Read every value below as a machine-learned estimate of what the stated method would give, not as a calculation or measurement. Some random noise has been added.

Result for the S_Si–La_Si complex in diamond cubic Si, surrogate HSE level, E_bind for neutral pair from neutral constituents (positive if bound): 2.6 eV.
The binding energy (positive if they attract) (between neutral defects) for a defect pair of a substitutional Ga dopant and interstitial O (Ga_Ge–Oᵢ) in germanium, according to surrogate HSE, is 0.3 eV.
For a system consisting of Cu on Si's site next to Mn on Si's site in diamond cubic Si (Fd-3m), the surrogate HSE binding energy (positive if they attract) (between neutral defects) is 0.6 eV.
Based on surrogate HSE, the binding energy of the added interstitial for the defect in Si made by adding H at an interstitial site to a vacancy whose nearest neighbours include three C (remark: all defects neutral) is estimated at 3.15 eV.
The surrogate HSE data give the interstitial trapping energy (energy before capture minus energy after, neutral charge states throughout) for a dopant-vacancy complex of composition SeV in diamond cubic silicon after capturing the Nb interstitial as about 3.01 eV.
